Rough figures, taken from calculations and perturbed at random

m-HfO2, yttrium replacing hafnium
functional: approximate HSE06
remark: the host may rearrange around Y_Hf(+1)
transition level above valence band (+1/0): 0.07 eV